Rough figures, taken from calculations and perturbed at random

crystal; space group; case; theory; remark; result
wurtzite GaN; P63mc; Be on Ga's site next to Fe on Ga's site; approximate HSE; -; complex binding energy for E_F at the VBM (isolated defects minus complex) -0.16 eV
baddeleyite (ZrO₂); -; Ga–Ti complex (Ga_Zr–Ti_Zr); approximate HSE; -; complex binding energy for E_F at midgap (isolated defects minus complex) 0.59 eV
ferroelectric orthorhombic HfO₂; -; Ti–Zr complex (Ti_Hf–Zr_Hf); approximate HSE; -; complex binding energy for E_F at the CBM (isolated defects minus complex) -0.08 eV
4H-SiC; No. 186; F–N complex (F_C–Nᵢ); approximate HSE; "F_C–N_i can rearrange into a lower defect; N_i can rearrange into a lower defect"; complex binding energy for (F_C–Nᵢ)⁺¹ formed from F_C⁺¹ + Nᵢ⁰ (isolated defects minus complex) 4.18 eV
α-quartz SiO₂; -; Mg–H complex (Mg_Si–Hᵢ); approximate HSE; "Mg_Si–H_i(-3) is lower with its parts further apart; the host may rearrange around Mg_Si–H_i(-3); Mg_Si–H_i(-3) may not be converged"; complex binding energy for E_F at the CBM (isolated defects minus complex) -1.42 eV
wurtzite AlN; -; Hf–vacancy complex (Hf_Al–Va_N); approximate HSE; -; complex binding energy for E_F at the VBM (isolated defects minus complex) -1.85 eV
zinc blende GaAs; No. 216; Ga–Sn complex (Ga_As–Sn_Ga); approximate HSE; Ga_As–Sn_Ga(-1) can rearrange into a lower defect; complex binding energy for E_F at the CBM (isolated defects minus complex) 1.31 eV
zinc blende Si₀.₅Ge₀.₅; -; P–P complex (P_Si–P_Si), ordered alloy structure; approximate HSE; "P_Si–P_Si(+2) can rearrange into a lower defect; P_Si–P_Si can rearrange into a lower defect; P_Si(+1) can rearrange into a lower defect"; complex binding energy for E_F at the VBM (isolated defects minus complex) -0.56 eV
InGaZnO₄; No. 10; F–N complex (F_O–N_O), ordered alloy structure; approximate HSE; -; complex binding energy for neutral pair from neutral constituents (isolated defects minus complex) 1.96 eV
diamond cubic Si; Fd-3m; As on Si's site next to C on Si's site; approximate HSE; -; complex binding energy for neutral pair from neutral constituents (isolated defects minus complex) 0.38 eV
HfSiO4; I41/amd; P on Si's site next to a vacancy of O; approximate HSE; -; complex binding energy for (P_Si–Va_O)⁻³ formed from P_Si⁻¹ + Va_O⁻² (isolated defects minus complex) 1.8 eV
alpha-Al₂O₃; No. 167; C–Ge complex (C_O–Ge_Al); approximate HSE; -; complex binding energy for (C_O–Ge_Al)⁺¹ formed from C_O⁰ + Ge_Al⁺¹ (isolated defects minus complex) 0.65 eV
β-Ga₂O₃; No. 12; Fe–In complex (Fe_Ga–In_Ga); approximate HSE; -; complex binding energy for Fermi level at the host's own trapped hole's level (isolated defects minus complex) 0.26 eV
cubic Y2O3; Ia-3; Si on Y's site next to a vacancy of O; approximate HSE; -; complex binding energy for (Si_Y–Va_O)⁺³ formed from Si_Y⁺¹ + Va_O⁺² (isolated defects minus complex) 0.33 eV
diamond-cubic Ge; No. 227; Ga–Ga complex (Ga_Ge–Ga_Ge); approximate HSE; Ga_Ge–Ga_Ge(-1) may not be converged; complex binding energy for (Ga_Ge–Ga_Ge)⁻¹ formed from Ga_Ge⁻¹ + Ga_Ge⁻¹ + h⁺ (isolated defects minus complex) -0.28 eV
tetragonal SrTiO₃; -; oxygen divacancy (Va_O–Va_O); approximate HSE; "sensitive to the host's soft mode; the perfect host can distort, which the reference lacks; v_O–v_O(+4) may not be converged"; complex binding energy for neutral pair from neutral constituents (isolated defects minus complex) 0.05 eV
anatase TiO2; I41/amd; Y on Ti's site next to a vacancy of O; approximate HSE; Y_Ti–v_O(+1) is lower with its parts further apart; complex binding energy for neutral pair from neutral constituents (isolated defects minus complex) 3.12 eV
rhombohedral perovskite LaAlO₃; -; Hf–vacancy complex (Hf_Al–Va_O); approximate HSE; -; complex binding energy for (Hf_Al–Va_O)⁺¹ formed from Hf_Al⁺¹ + Va_O⁰ (isolated defects minus complex) -0.05 eV